Predictions of a model fitted to DFT for real and hypothetical materials (not first-principles results)

## I-doped Pt at 400 K
ML-DFT (r2SCAN) results
Gibbs free energy of grain boundary segregation: -1.11 eV